All results below come from a machine-learned surrogate that estimates what the named method would give; none is a calculation or measurement. Some random noise has been added.

For the bismuth-tantalum pair (Bi_O–Ta_Zr) in monoclinic ZrO2, the ML-predicted HSE binding energy (neutral defects, isolated defects minus complex) is 2.3 eV.
For a system consisting of Be substituting for Mo and a single Cr adatom side by side in ML MoS₂, the ML-predicted HSE binding energy (neutral pair relative to its separate neutral parts, positive if bound) is 4.5 eV.
As for a single Ni adatom adjacent to a single Cr atom replacing W in ML WS₂, the binding energy (energy released when two neutral defects form a neutral pair) with ML-predicted HSE comes out at about 2.0 eV.
For the binding energy Eb (neutral defects, positive if bound) for the palladium interstitial complexed with the hydrogen interstitial in θ-alumina, the ML-predicted HSE value is 1.17 eV.
Going by ML-predicted HSE, the incremental binding energy (separate cluster and interstitial minus the combined complex, all neutral) for diamond-cubic Ge (Fd-3m) containing an extra Fe atom between lattice sites attached to a dopant-vacancy complex of composition SbV should be about 3.4 eV.
Here the film-substrate work of separation (including relaxation, with the impurity remaining on the surface where it is more stable) for a film of NiAl(110) on Co2Si-type Ni₂Si(210) with Al impurities at 1.0e15 cm⁻² at the interface (remark: this method has passed no lab check, and failed one on pairs that react) is given by ML-predicted r²SCAN+rVV10 as about 3.1 J/m^2.
For the Ni(111)/rock salt-type VN(110) stack with 1.2e15 F atoms per square centimetre between the layers (remark: this method has passed no lab check, and failed one on pairs that react), the relaxed separation work at the ML-predicted r²SCAN+rVV10 level of theory is about 0.5 J/m^2.
ML-predicted r²SCAN minimum segregation energy (interface minus semiconductor interior, at the most favourable site) for the YGe (CrB type)/Si(100) heterointerface hosting S on the Si sublattice (remark: an idealized interface): -3.1 eV.
Note on a complex of platinum in an interstitial position and a silicon-for-oxygen substitution in Cu<sub>2</sub>O (Pn-3m): binding energy (positive if they attract) (between neutral defects) with ML-predicted HSE is 2.9 eV.
What does ML-predicted r²SCAN give for the work of separation (relaxed, with the impurity staying on whichever surface gives the lower energy) of Ag(111) on spinel-type MgAl₂O₄(001) with Cr at a coverage of 0.82 ML where the two meet (remark: not checked against measurements)? 0.9 J/m^2.
The interfacial work of separation (both surfaces relaxed, impurity retained by the one that binds it more strongly) for the Ag(111)/B-terminated aluminium diboride-type TaB₂(0001) stack with Cl at a dose of 3.5e14 cm^-2 between the layers (remark: not checked against measurements), according to ML-predicted r²SCAN, is about 0.6 J/m^2.
